Learned estimates of DFT results for real and hypothetical materials (not first-principles results):

We ran an ML model of the study of adsorption in HSE06+D4 (starting from r²SCAN's structures) on the (010) surface of Ag2HgSiO4 (space group Pc) and found that its adsorption energy E_ads of CO calculated using HSE06 with the D4 dispersion correction is -0.73 eV.
We ran ML-RPBE on WMo₃(311) (space group Fm-3m) and found that its NH adsorption energy (RPBE) is -0.96 eV.
We ran ML-RPBE on CaMn₆As₃P₂(031) (space group Pmmn) and found that its E_ad of H using RPBE is -0.40 eV.
We ran ML-RPBE on LaY₂Pd(001) (space group Cmcm) and found that its E_ad of H using RPBE is -0.91 eV.
We ran ML-RPBE on Ca₂Al₂In₅Co₂Ag(100) (space group P2/m) and found that its E_ad of N using RPBE is -0.28 eV.
When the (100) surface of Sc3SiGe2 (space group Cmmm) is calculated with ML-RPBE, the E_ad of N using RPBE is -0.95 eV.
We ran an ML model of the study of adsorption in HSE06 (starting from r²SCAN's structures) on KAgAl₂V₄O₁₄(100) (space group P2₁) and found that its E_ads of OH (HSE06) is 1.32 eV.
When CuAg₇(001) (space group P4/mmm) is calculated with ML-RPBE, the OH adsorption energy (RPBE) is 0.56 eV.
We ran ML-RPBE on ClNiGe₂(105) (space group Immm) and found that its E_ad of H using RPBE is 0.14 eV.
We ran ML-RPBE on NdBr(0001) (space group R-3m) and found that its OOH adsorption energy (RPBE) is 3.57 eV.
When LiInO₂(110) (space group I-42d) is calculated with an ML model of the study of adsorption in HSE06+D4 (starting from r²SCAN+rVV10's structures), the C adsorption energy (HSE06+D4) is 4.15 eV.
We ran ML-RPBE on the (0001) surface of Ir2AlSi2 (space group P-3m1) and found that its CO adsorption energy (RPBE) is -0.72 eV.
When the (0001) surface of PdAg (space group R-3m) is calculated with ML-DFT-r2SCAN, the r2SCAN-calculated adsorption energy E_ads for CO is -1.42 eV.
When MgGa₂Ge₂(10-10) (space group P-3m1) is calculated with ML-RPBE, the E_ad of H using RPBE is 0.05 eV.
When FeGa₂Al(110) (space group P4₂nm) is calculated with ML-RPBE, the CO adsorption energy (RPBE) is -1.63 eV.
We ran an ML model of the study of adsorption in HSE06 (starting from r²SCAN's structures) on the (001) surface of Nb3O7Cl (space group Pnma) and found that its E_ads of OH (HSE06) is 2.26 eV.
When ScZr₃C₄(100) (space group I4/mmm) is calculated with ML-RPBE, the E_ad of H using RPBE is -1.14 eV.
We ran ML-RPBE on Ba₂Zr₃Be₂Sn₃Rh₃(51-2) (space group Cm) and found that its E_ad of S using RPBE is -2.60 eV.
We ran ML-RPBE on LuPt₂Cu₃(10-11) (space group R3m) and found that its CO adsorption energy (RPBE) is -1.40 eV.
When NbVC₂(101) (space group Pnma) is calculated with ML-RPBE, the E_ad of N using RPBE is -0.57 eV.
When K₄CdAsP(20-1) (space group Cm) is calculated with an ML model of the study of adsorption in HSE06 (starting from r²SCAN+rVV10's structures), the E_ad of O using HSE06 is 0.50 eV.
We ran ML-DFT-r2SCAN on CrFe₃C₂(131) (space group Fmm2) and found that its r2SCAN-calculated adsorption energy E_ads for HCOO is -2.35 eV.
When FeTi(BO₃)₂(01-1-1) (space group R-3) is calculated with an ML model of the study of adsorption in HSE06+D4 (starting from r²SCAN's structures), the adsorption energy E_ads of H₂O calculated using HSE06 with the D4 dispersion correction is -1.00 eV.
When MgAl₂SiN₄(010) (space group Pmn2₁) is calculated with an ML model of the study of adsorption in HSE06+D4 (starting from r²SCAN+rVV10's structures), the S adsorption energy (HSE06+D4) is -0.45 eV.